Estimates, from a fitted model

Columns: ML-estimated Young modulus [GPa]; ML-estimated enthalpy of formation [eV per atom]; ML-estimated highest optical phonon frequency [cm-1]
Ba1 C5 Mo1 Ta1 Ti1 Zr1 | 291 -0.58 785
C5 Ta4 Ti1 | 524 -0.8 685
Ti0.61Zr0.39B2 | 551 -1.1 855
Mn0.67Fe0.33NiGe | 159 -0.30 307
SiC0.957N0.06B0.015 | 388 -0.34 932
Ca1 H2 S2 | 29.2 -1.1 2894
TiRh0.3Co0.7Sb | 181 -0.72 269
In1 Sb1 Ti1 [F-43m, cubic] | 107 -0.40 243
Ba1 Fe2 O7 Tb2 | 183 -2.9 679
Be3 N1 | 338 -0.56 830
Cd1 Cu1 Pb1 S3 | 53 -0.48 317
Ge3 O5 Pb1 | 80 -1.6 772
C5 Hf1 N1 Ta1 Ti1 V1 | 477 -0.8 848
C3 Co1 N3 Zn3 | 70 0.06 1907
TeV2 | 105 -0.31 294
Ga6 O13 Ti2 | 213 -2.5 827
Ni16 Si7 Te6 | 107 -0.40 399
Cr3Si0.94Ge0.06 | 341 -0.28 408
LaP0.14Ni2Ge1.86 | 118 -0.71 269
Ba0.92Ni4Sb9.3Sn2.7 | 106 -0.31 217
Mn0.94Pt0.06 | 192 -0.09 304
Co0.8Mn0.2B [Pnma, orthorhombic] | 362 -0.35 759
F2RhHo | 111 -2.8 410
Al1 Fe2 Te2 | 56 -0.30 366
Rh17 Zr2 | 330 -0.31 246
Mn0.71Te2.29 | 50 -0.30 175
Al1 Cu1 Ni1 | 152 -0.39 343
Zr0.4Nb0.6C | 472 -0.9 651
Nb21 O8 | 255 -1.2 505
Tb5Mg5Al12Fe4Si6 | 158 -0.46 409
In0.7Ga0.3S | 48.2 -0.71 354
Cr1.5V0.5AlC | 263 -0.27 651